Surrogate-model predictions

According to surrogate hybrid DFT (HSE06), O on Sn's site next to Ti on Sn's site in α-SnO (P4/nmm) has a pair binding energy for p-type limit, EF = Ev (> 0 is attractive) of 0.18 eV.

At the surrogate hybrid DFT (HSE06) level, the Nb_Zr–Ti_Zr complex in monoclinic zirconia shows a pair binding energy for Nb_Zr^{-1} + Ti_Zr^{-1} → (Nb_Zr-Ti_Zr)^{-2} (> 0 is attractive) of -0.16 eV.

At the ML-predicted hybrid DFT (HSE06) level, the As_Hf–Zn_Hf complex in ordered Hf0.5Zr0.5O2 (Pc, #7) (ordered alloy phase) shows a pair binding energy for EF = Ev + Eg/2 (> 0 is attractive) of 0.73 eV.

At the surrogate hybrid DFT (HSE06) level, the Lu_La–H_i complex in A-type lanthanum oxide shows a pair binding energy for Lu_La^{0} + H_i^{-1} → (Lu_La-H_i)^{-1} (> 0 is attractive) of 0.09 eV.

At the ML-estimated hybrid DFT (HSE06) level, the S_Te–Y_Cd complex in cadmium telluride shows a pair binding energy for S_Te^{0} + Y_Cd^{+1} → (S_Te-Y_Cd)^{+1} (> 0 is attractive) of 0.18 eV.

According to ML-predicted hybrid DFT (HSE06), P on Si's site next to interstitial H in alpha-quartz SiO2 (P3221) has a pair binding energy for P_Si^{+1} + H_i^{-1} → (P_Si-H_i)^{0} (> 0 is attractive) of 2.45 eV.

According to ML-predicted hybrid DFT (HSE06), the Be_i–Co_i complex in gallium nitride has a pair binding energy for Be_i^{+2} + Co_i^{+1} → (Be_i-Co_i)^{+3} (> 0 is attractive) of -0.74 eV.

At the ML-predicted hybrid DFT (HSE06) level, the V_Ga–V_Zn complex in IGZO (P2/m, #10) (ordered alloy phase) shows a pair binding energy for neutral pair from neutral constituents (> 0 is attractive) of 1.2 eV.

According to ML-estimated hybrid DFT (HSE06), Re on Ge's site next to a vacancy of Ge in diamond-cubic Ge (Fd-3m) has a pair binding energy for Re_Ge^{+1} + V_Ge^{-1} → (Re_Ge-V_Ge)^{0} (> 0 is attractive) of 2.58 eV.

At the estimated hybrid DFT (HSE06) level, Al on Ti's site next to Zr on Ti's site in anatase TiO2 (I41/amd) shows a pair binding energy for Al_Ti^{0} + Zr_Ti^{0} → (Al_Ti-Zr_Ti)^{0} (> 0 is attractive) of 0.03 eV.

At the estimated hybrid DFT (HSE06) level, the Cl_C–Sn_Si complex in 4H-silicon carbide shows a pair binding energy for Cl_C^{0} + Sn_Si^{0} → (Cl_C-Sn_Si)^{0} (> 0 is attractive) of 0.36 eV.

According to estimated hybrid DFT (HSE06), F on O's site next to interstitial Cr in monoclinic HfO2 (P21/c) has a pair binding energy for EF = Ev + Eg/2 (> 0 is attractive) of -0.17 eV.

At the estimated hybrid DFT (HSE06) level, the Re_Ca–V_F complex in cubic calcium fluoride shows a pair binding energy for neutral pair from neutral constituents (> 0 is attractive) of 1.17 eV.

According to ML-predicted hybrid DFT (HSE06), Mn on Y's site next to Na on Y's site in cubic Y2O3 (Ia-3) has a pair binding energy for n-type limit, EF = Ec (> 0 is attractive) of -0.72 eV.

At the surrogate hybrid DFT (HSE06) level, C on O's site next to Sn on Zn's site in wurtzite ZnO (P63mc) shows a pair binding energy for neutral pair from neutral constituents (> 0 is attractive) of 2.46 eV.

According to ML-estimated hybrid DFT (HSE06), Al on Si's site next to Cd on Si's site in Si2N2O (Cmc21) has a pair binding energy for Al_Si^{-1} + Cd_Si^{0} → (Al_Si-Cd_Si)^{-1} (> 0 is attractive) of 0.42 eV.

At the ML-predicted hybrid DFT (HSE06) level, the C_Al–Ca_Al complex in theta-alumina shows a pair binding energy for EF = Ev + Eg/2 (> 0 is attractive) of 1.09 eV.

At the ML-predicted hybrid DFT (HSE06) level, the In_Zn–Zr_Zn complex in zinc telluride shows a pair binding energy for In_Zn^{+1} + Zr_Zn^{0} → (In_Zn-Zr_Zn)^{+1} (> 0 is attractive) of 0.16 eV.

According to surrogate hybrid DFT (HSE06), the Fe_Si–Si_i complex in beta-silicon nitride (P63/m, #176) has a pair binding energy for Fe_Si^{-1} + Si_i^{+2} → (Fe_Si-Si_i)^{+1} (> 0 is attractive) of 2.34 eV.

According to surrogate hybrid DFT (HSE06), Sn on Al's site next to Zr on Al's site in wurtzite AlN (P63mc) has a pair binding energy for Sn_Al^{-1} + Zr_Al^{+1} → (Sn_Al-Zr_Al)^{0} (> 0 is attractive) of 1.19 eV.

According to surrogate hybrid DFT (HSE06), the Al_Mg–Be_Mg complex in magnesium oxide has a pair binding energy for neutral pair from neutral constituents (> 0 is attractive) of 0.8 eV.

According to ML-estimated hybrid DFT (HSE06), the Ba_Sr–F_i complex in tetragonal strontium titanate (I4/mcm, #140) has a pair binding energy for EF = Ev + Eg/2 (> 0 is attractive) of 0.07 eV.

According to ML-estimated hybrid DFT (HSE06), Mn on Zn's site next to interstitial Fe in zinc-blende ZnSe (F-43m) has a pair binding energy for n-type limit, EF = Ec (> 0 is attractive) of 0.38 eV.

According to ML-hybrid DFT (HSE06), the Ga_N–V_N complex in h-boron nitride has a pair binding energy for Ga_N^{-1} + V_N^{0} → (Ga_N-V_N)^{-1} (> 0 is attractive) of 2.75 eV.

At the ML-predicted hybrid DFT (HSE06) level, S on Si's site next to interstitial vanadium (V, which isn't a vacancy) in diamond cubic Si (Fd-3m) shows a pair binding energy for S_Si^{0} + vanadium_i^{0} → (S_Si-vanadium_i)^{0} (> 0 is attractive) of 1.65 eV.

According to ML-predicted hybrid DFT (HSE06), the Sb_C–Cl_i complex in cubic diamond (carbon) has a pair binding energy for EF = Ev + Eg/2 (> 0 is attractive) of -0.04 eV.

At the surrogate hybrid DFT (HSE06) level, the F_O–In_Sc complex in cubic scandium oxide shows a pair binding energy for n-type limit, EF = Ec (> 0 is attractive) of 0.61 eV.

At the ML-hybrid DFT (HSE06) level, Ba on Cu's site next to Si on Cu's site in Cu2O (Pn-3m) shows a pair binding energy for EF = Ev + Eg/2 (> 0 is attractive) of -0.15 eV.

At the ML-predicted hybrid DFT (HSE06) level, the C_La–F_O complex in rhombohedral lanthanum aluminate (R-3c, #167) shows a pair binding energy for C_La^{-5} + F_O^{+1} → (C_La-F_O)^{-4} (> 0 is attractive) of 1.31 eV.

At the surrogate hybrid DFT (HSE06) level, the P_As–Ga_i complex in gallium arsenide shows a pair binding energy for p-type limit, EF = Ev (> 0 is attractive) of -0.03 eV.

According to ML-hybrid DFT (HSE06), the C_Ga–Si_Ga complex in monoclinic gallium oxide has a pair binding energy for neutral pair from neutral constituents (> 0 is attractive) of 0.33 eV.

According to ML-hybrid DFT (HSE06), Al on Si's site next to S on O's site in HfSiO4 (I41/amd) has a pair binding energy for n-type limit, EF = Ec (> 0 is attractive) of -0.44 eV.